Rough figures, taken from calculations and perturbed at random

Within approximate HSE, Sr substituting for Hf adjacent to Ta substituting for Hf in monoclinic hafnium(IV) oxide (P2₁/c, #14) is found to have a binding energy E_b (energy released on pairing) for Sr_Hf²⁻ + Ta_Hf⁰ -> (Sr_Hf-Ta_Hf)²⁻ of 0.25 eV. Within approximate HSE, Al substituting for Ga adjacent to C substituting for N in gallium mononitride is found to have a binding energy E_b (energy released on pairing) for Fermi energy at the conduction band edge of 0.17 eV. Within approximate HSE, Al substituting for Y adjacent to F substituting for O in cubic yttrium sesquioxide is found to have a binding energy E_b (energy released on pairing) for Al_Y⁰ + F_O⁻ -> (Al_Y-F_O)⁻ of 1.41 eV. As substituting for Te adjacent to Cl substituting for Te in cadmium(II) telluride was studied in approximate HSE, where its binding energy E_b (energy released on pairing) for neutral pair from neutral constituents equals 1.83 eV. Within approximate HSE, C substituting for B adjacent to O substituting for N in c-boron nitride is found to have a binding energy E_b (energy released on pairing) for C_B⁺ + O_N⁺ -> (C_B-O_N)²⁺ of -1.51 eV. A substitutional As dopant adjacent to a substitutional N dopant in germanium was studied in approximate HSE, where its binding energy E_b (energy released on pairing) for As_Ge⁺ + N_Ge⁻ -> (As_Ge-N_Ge)⁰ equals 1.29 eV. Within approximate HSE, N substituting for O adjacent to N substituting for O in tetragonal rutile tin(IV) oxide is found to have a binding energy E_b (energy released on pairing) for N_O⁰ + N_O²⁺ -> (N_O-N_O)²⁺ of 2.61 eV. Within approximate HSE, a vacancy of Zn next to a vacancy of Zn in wurtzite ZnO (P63mc) (remark: the host may rearrange around v_Zn–v_Zn(-1)) is found to have a binding energy E_b (energy released on pairing) for V_Zn⁻ + V_Zn⁰ -> (V_Zn-V_Zn)⁻ of 1.48 eV.